ML estimates for known or invented materials (not simulated directly):

ML-r2SCAN with HSE06 band edges run on As2SeS2 (space group P21/c), N on As's site, in the growth that favours it most (remark: further charges may be stable) finished: formation energy with the Fermi level at midgap = 2.34 eV
ML-HSE run on Be5H3ClCuNS(100) surface (space group P21/c), from the bulk band edges finished: VBM depth below vacuum = 5.70 eV
ML-r2SCAN+rVV10 run on MnAg2K4Cl8 (space group I4/mmm) finished: formation energy = -1.72 eV per atom
ML-r²SCAN run on RuSb(10-10) surface (space group P63/mmc) finished: r²SCAN ΔE_ads(F) = -0.13 eV
ML-r2SCAN with HSE06 band edges run on Ni3Ge on α-Ga2O3(11-20) (remark: this method failed a lab check) finished: Schottky barrier height for electrons = 0.87 eV
ML-r2SCAN+rVV10 with HSE06 band edges run on Pb(111)/CaTiO3(100) stack finished: Schottky barrier height for electrons = 0.23 eV
ML-r²SCAN run on crystalline PtRu in contact with a-ZrO2, with 2 interfacial O atoms per nm² (remark: a learned potential made the glass) finished: work of adhesion Wad for rigid separation = 1.92 J/m^2
ML-r²SCAN run on In4Pd3U3 (space group P-6m2) finished: incompressibility = 90 GPa
ML-r2SCAN, quasi-harmonic to first order run on Pt2Sn3Ni7 (space group Fd-3m) finished: αV/3 at room temperature (r2SCAN) = 13.3 10⁻⁶/K
ML-r2SCAN+rVV10 run on TeO2F2(111) surface (space group Fmm2) finished: surface formation energy = 0.35 J/m^2
ML-r²SCAN run on Ba3Re3O8Br2 (space group Pnma) finished: electron band mass = 9.3 mₑ
ML-r2SCAN+rVV10 run on SrK3Br5 (space group P21/m) finished: electron band mass = 0.40 mₑ